# ML estimates for materials that may not exist

According to ML-r²SCAN on a learned potential's paths, O migration by the vacancy mechanism in Cr2O3 [Fddd] (charge: -2, path: the easiest) has an activation energy for migration of 1.6 eV.
According to ML-r²SCAN on a learned potential's paths, Ca migration by the vacancy mechanism in CaSi2O5 [P-1] (charge: 2, path: the easiest) has an activation energy for migration of 3.3 eV.
At the ML-HSE06 on a learned potential's paths level, O hopping between interstitial positions in In2Sr3O6 [I4/mmm] (ion charge: -2, path: the easiest) shows an activation energy for migration of 0.9 eV.
At the ML-r²SCAN on a learned potential's paths level, F migration by the vacancy mechanism in Ba5(PO4)3F [P63/m] (charge: -1, path: the easiest) shows an activation energy for migration of 0.5 eV.
According to ML-r²SCAN on a learned potential's paths, Ba hopping between interstitial positions in AlBa3O5 [Pnma] (ion charge: 2, path: the easiest) has an activation energy for migration of 0.4 eV.
According to ML-r²SCAN on a learned potential's paths, Zn migration by the interstitial mechanism in Sr2ZnB9Te3N9 [P3m1] (charge: 2, path: the easiest) has an activation energy for migration of 0.5 eV.
According to ML-r²SCAN on a learned potential's paths, B vacancy (V_B) diffusion in Hf3TmB8 [P6/mmm] (path: the easiest) has an activation energy for migration of 2.5 eV.
According to ML-HSE06 on a learned potential's paths, Br vacancy (V_Br) diffusion in Pb2BO3Br [P321] (ion charge: 2, path: the easiest) has an activation energy for migration of 0.6 eV.
According to ML-r²SCAN+U on a learned potential's paths, La vacancy (V_La) diffusion in La2O3 [R-3c] (ion charge: 3, path: the easiest) has an activation energy for migration of 2.1 eV.
According to ML-r²SCAN on a learned potential's paths, Ca hopping between interstitial positions in ZnCaSi [P6_3/mmc] (path: the easiest) has an activation energy for migration of 0.7 eV.
According to ML-r²SCAN on a learned potential's paths, Ir vacancy (V_Ir) diffusion in W2Rh3Ir9Mg10 [R32] (path: the easiest) has an activation energy for migration of 2.6 eV.
At the ML-r²SCAN+rVV10 on a learned potential's paths level, Sr hopping between interstitial positions in Sr4TeSe3 [P-43m] (ion charge: 2, path: the easiest) shows an activation energy for migration of 0.8 eV.
According to ML-r²SCAN on a learned potential's paths, Y vacancy (V_Y) diffusion in Al3CuY2 [P6_3/mmc] (path: the easiest) has an activation energy for migration of 1.3 eV.
At the ML-r²SCAN on a learned potential's paths level, Ag hopping between interstitial positions in Ag7ZnRb7Te8 [C2] (ion charge: 1, path: the easiest) shows an activation energy for migration of 0.3 eV.
According to ML-HSE06 on a learned potential's paths, Ba hopping between interstitial positions in Ba2F6O13 [R-3m] (ion charge: 2, path: the easiest) has an activation energy for migration of 1.0 eV.
At the ML-r²SCAN on a learned potential's paths level, Sc migration by the interstitial mechanism in BiScTe3 [R3c] (charge: 3, path: the easiest) shows an activation energy for migration of 1.4 eV.
At the ML-HSE06 on a learned potential's paths level, S vacancy (V_S) diffusion in AsSeS [C2] (ion charge: -2, path: the easiest) shows an activation energy for migration of 0.7 eV.
At the ML-r²SCAN on a learned potential's paths level, O hopping between interstitial positions in Ag6CdBa13O4 [P4mm] (path: the easiest) shows an activation energy for migration of 0.8 eV.
At the ML-r²SCAN+rVV10 on a learned potential's paths level, S migration by the interstitial mechanism in Li7V5S12 [P-1] (path: the easiest) shows an activation energy for migration of 0.5 eV.
At the ML-r²SCAN on a learned potential's paths level, Ni vacancy (V_Ni) diffusion in CuNi8Sr3 [R-3m] (path: the easiest) shows an activation energy for migration of 1.1 eV.
According to ML-HSE06 on a learned potential's paths, Ga vacancy (V_Ga) diffusion in HfGaScSe4 [P2_1/m] (ion charge: 2, path: the easiest) has an activation energy for migration of 0.9 eV.
According to ML-r²SCAN on a learned potential's paths, S migration by the interstitial mechanism in NiRh2S4 [Fd-3m] (path: the easiest) has an activation energy for migration of 0.5 eV.
According to ML-r²SCAN on a learned potential's paths, Ge vacancy (V_Ge) diffusion in NaGeS2 [P-1] (ion charge: 1, path: the easiest) has an activation energy for migration of 0.8 eV.